Estimates for ideal, clean interfaces

crystal	functional	remark	interfacial work of separation [J m⁻²]
P63/mmc NbSe2(0001) on I-42d CuBS2(110)	surrogate r2SCAN+rVV10	this method failed a lab check: work of separation	0.3
cubic FeNi<sub>3</sub>(111) on α-Ga(100)	surrogate r2SCAN+rVV10	-	3.5
β′-NbRu(111) on rhombohedral RbTbS<sub>2</sub>(10-14)	surrogate r2SCAN+rVV10	this method failed a lab check: work of separation	1.9
Pm-3m NdHg(110) on Fm-3m NaH(100)	surrogate r2SCAN+rVV10	this method failed a lab check: work of separation	0.6
P63/mmc Ti2AlN(0001) on Pm-3n Cr3Si(100)	surrogate r2SCAN+rVV10	-	4.9
P6/mmm NbB2(0001) on Pm-3m HoTl(110)	surrogate r2SCAN+rVV10	-	3.5
Cmcm HfSi2(021) on I4/mmm La2BiO2(101)	surrogate r2SCAN+rVV10	-	1.5
tetragonal cobalt distannide (100) on hexagonal hafnium(0001)	surrogate r2SCAN+rVV10	-	2.8
tetragonal Mn<sub>2</sub>Au(103) on orthorhombic calcium bromide (010)	surrogate r2SCAN+rVV10	this method failed a lab check: work of separation	0.5
Pm-3m NbRh3(100) on Pnma IrGe(001)	surrogate r2SCAN+rVV10	-	4
tetragonal Ti<sub>3</sub>Ge(110) on fcc aluminum(111)	surrogate r2SCAN+rVV10	-	2.7
P4/nmm TaMoN(001) on R-3m RbLaS2(10-14)	surrogate r2SCAN+rVV10	this method failed a lab check: work of separation	0.9